ML estimates for known or invented materials (not simulated directly)

[ML-r²SCAN] Ca2FeN2 in C2/m, (20-1) surface, from the bulk band edges: valence band maximum below the vacuum level = 2.29 eV
[ML-r2SCAN+rVV10 with HSE06 band edges] AgMg₂InSe₄ (silver magnesium indium selenide) in #8, Ni(Mg), optimal growth conditions for forming the defect (remark: further charges may be stable): E_form (E_F at midgap) = 0.58 eV
[ML-r2SCAN+rVV10] C₁₉H₁₅NO₂S in #2: predicted band gap E_g = 2.73 eV
[ML-r²SCAN] VSi₂ on an AlN(101̄0) substrate: interface energy E_int = 2.69 J/m^2